Machine-learning estimates, not calculations

{"formula": "4H-SiC", "case": "one C atom in an interstitial position and Ge substituting for C on neighbouring sites", "xc": "estimated HSE06", "neutral complex dissociation energy [eV]": 0.38}
{"formula": "HfO2", "case": "S_O–V_O complex [-2], polar orthorhombic", "xc": "ML-r2SCAN", "migration energy [eV]": 3.24}